{"formula": "monolayer PtSe2 on RuAl(110)", "xc": "ML-r2SCAN+rVV10", "Wad (unrelaxed) [J m-2]": 1.81}
{"formula": "(202̄1)-oriented MoPt₂ surface", "sg": "P6₃/mmc", "xc": "ML-r2SCAN meta-GGA", "WF [eV]": 5.08}
{"formula": "CdSe/GaSb₀.₅As₀.₅ heterojunction on InP(110)", "xc": "ML-HSE06 + SOC", "remark": "this method failed a lab check", "conduction band offset Ec(GaAs₀.₅Sb₀.₅) − Ec(CdSe) [eV]": 0.48}
{"formula": "Cs₂HgTe₂", "sg": "I4/mmm", "case": "Cs on the Hg site", "xc": "ML-HSE06 hybrid DFT", "remark": "further charges may be stable", "(+1/0) defect level above the top of the valence band [eV]": 0.85}
{"formula": "melt-quenched amorphous Fe₇₇Mo₉Zr₁₄", "xc": "ML-r2SCAN meta-GGA", "remark": "a learned potential made the glass", "formation energy per atom [eV atom⁻¹]": 0.14}
{"formula": "ScFeTeSO", "sg": "P1", "xc": "ML-r2SCAN meta-GGA", "incompressibility [GPa]": 50.6}
{"formula": "Li3Mn4CuP4", "sg": "Pccm", "case": "(131) surface", "xc": "ML-r2SCAN meta-GGA", "ΔE_C* (r2SCAN) [eV]": 3.30}
{"formula": "glassy Sr₀.₇₂Si₀.₁₈Y₀.₁O₁.₂₃", "xc": "ML-r2SCAN meta-GGA", "remark": "a learned potential made the glass", "predicted electronic band gap taking tail states into account [eV]": 3.41}
{"formula": "LuNbO4", "sg": "C2/m", "xc": "ML-r2SCAN+U", "high-frequency relative permittivity": 4.08}
{"formula": "La3ThSe5N", "sg": "P21/m", "xc": "ML-r2SCAN meta-GGA", "formation energy per atom [eV atom⁻¹]": -2.24}
{"formula": "RuAl (110)/CoSi (110)", "xc": "ML-r2SCAN+rVV10", "remark": "this method failed a lab check", "work of separation W_sep [J m-2]": 3.78}
{"formula": "CuRuF₇", "sg": "Imma", "xc": "ML-r2SCAN meta-GGA", "remark": "without LO-TO splitting", "highest optical phonon frequency at Γ [cm^-1]": 721}
{"formula": "Ca4CuGa3", "sg": "Amm2", "case": "(100) surface", "xc": "ML-RPBE", "N adsorption energy (RPBE) [eV]": -0.73}
{"formula": "film of orthorhombic Sb₂Se₃ (100) on orthorhombic Ag₂BaSnS₄ (001)", "xc": "ML-r2SCAN+rVV10 with HSE06 band edges", "valence band offset Ev(Sb₂Se₃) − Ev(Ag₂BaSnS₄) [eV]": -0.61}
{"formula": "TiMn₂VGeBO₁₀", "sg": "R3", "case": "T/K = 300", "xc": "ML-r2SCAN meta-GGA", "isotopically pure κph [W/(m·K)]": 5.5}
{"formula": "MoNi4 on 4H-SiC(0001)", "xc": "ML-r2SCAN with HSE06 band edges", "remark": "this method failed a lab check", "φBn [eV]": 1.54}
{"formula": "(100)-oriented Al₂₆BP₂₇ surface", "sg": "F4̄3m", "case": "from the bulk band edges", "xc": "ML-r2SCAN+rVV10", "ionization potential [eV]": 5.61}
{"formula": "(102)-oriented MgNi₂B₂O₆ surface", "sg": "Pm", "case": "from the bulk band edges", "xc": "ML-HSE06 hybrid DFT", "ionization potential [eV]": 6.81}
{"formula": "1L InSe supported on TiN (100)", "xc": "ML-r2SCAN+rVV10 with HSE06 band edges", "remark": "this method failed a lab check", "φBn [eV]": -0.11}
{"formula": "Mg₂PbCd", "sg": "F222", "xc": "ML-r2SCAN, quasi-harmonic to first order", "average linear CTE at 300 K (r2SCAN) [10⁻⁶/K]": 23.2}
{"formula": "ordered Ba₄AgBiSb₁.₅P₀.₅", "sg": "P2₁", "case": "T/K = 300", "xc": "ML-r2SCAN+rVV10", "isotopically pure κph [W/(m·K)]": 0.68}
{"formula": "Mg₂GeS₄", "sg": "Pnma", "case": "Ga at the Ge position", "xc": "ML-r2SCAN with HSE06 band edges", "remark": "further charges may be stable", "(0/-1) defect level above the top of the valence band [eV]": 0.72}
{"formula": "Sr2CoGaO5", "sg": "Cmc21", "case": "(100) surface, from the bulk band edges", "xc": "ML-HSE06 hybrid DFT", "ionization potential [eV]": 5.51}
{"formula": "P-4m2 CdZnTe2(100) [zincblende (110)] on I4/mcm Ba3SiO5(001)", "xc": "ML-r2SCAN+rVV10 with HSE06 band edges", "valence band offset Ev(CdZnTe₂) − Ev(Ba₃SiO₅) [eV]": 0.32}